Task: estimate the ML-r2SCAN+rVV10 result for K₃TlPt₂Te₄ [P1̄].
Answer: heat of formation -0.7 eV/atom

Q: What does ML-r2SCAN and r2SCAN+rVV10 give for In₂Te₂S [I4₁md]?
A: The static k value is 9.

Task: estimate the ML-r2SCAN result for Zr₂₆TiO₅₄ [Fm3̄m].
Answer: electronic dielectric constant 5.2

Task: estimate the ML-r2SCAN result for CuBe₂AlS₄ [I4̄].
Answer: rigidity modulus 52 GPa

Q: What does ML-r2SCAN+rVV10 with HSE06 band edges give for an Ag₂ZnSnS₄ (001)/InAs (110) stack?
A: The VBO (Ag₂ZnSnS₄ − InAs) is -0.3 eV.

Task: estimate the ML-r2SCAN with HSE06 band edges result for Ba-site Bi (Bi_Ba) in baryte (barium sulfate) (in the growth environment that most promotes this defect) (remark: further charges may be stable).
Answer: energy of defect formation with the Fermi level at the gap centre 0.9 eV

Q: What does ML-r2SCAN+rVV10 give for the Ti (0001)/Y₂SiO₅ (001) interface (remark: this method failed a lab check)?
A: The work of separation W_sep is 1.9 J/m².

Q: What does ML-r2SCAN give for KC₄O₃N₂H₄I [P2₁/c] (300 K)?
A: The isotope-pure lattice thermal conductivity (LTC) is 0.9 W/(m K).

Task: estimate the ML-DD-RSH-CAM result for Li on Sr's site in Sr2(NO3)(OH)3 [P-62m] (remark: further charges may be stable).
Answer: acceptor ionization energy (-/0) 3.0 eV

Task: estimate the ML-r2SCAN+rVV10 result for Rb₂NaYCl₆ [P2₁/c].
Answer: predicted bandgap energy 5.9 eV

Task: estimate the ML-r2SCAN with HSE06 band edges result for Mg vacancy in MgZnOS [R3m] (in the growth that favours it most) (remark: further charges may be stable).
Answer: energy of defect formation with the Fermi level at the gap centre 2.7 eV

Task: estimate the ML-r2SCAN+rVV10 with HSE06 band edges result for P63/mmc MnSb(10-10) on R-3c InF3(0001) (remark: this method failed a lab check).
Answer: Φ_Bn 0.9 eV

Task: estimate the ML-r2SCAN result for TiTaRu2 [P4/mmm].
Answer: compression modulus 252 GPa

Q: What does ML-r2SCAN+U give for Mn13O20 [P21/c]?
A: The heat of formation is -2.0 eV/atom.

Q: What does ML-r2SCAN+rVV10 give for SrSbO₂Br [Cmcm]?
A: The predicted bandgap energy is 3.3 eV.

Q: What does ML-RPBE give for the (101̄1) surface plane of Ba₉Bi₃N₂ [P3̄m1]?
A: The H adsorption energy (RPBE) is -0.7 eV.